A fitted model's guesses for materials that may not exist (not first-principles results)

LaCdSeF₃ (space group P4₁, #76) | ML-DFT-r2SCAN | electronic contribution to the polarizability: 13.5 Å³ per formula unit
Ag₂VOF₆ (space group Cc, #9) | ML-DFT-HSE06 | electronic contribution to the polarizability: 17.4 Å³ per formula unit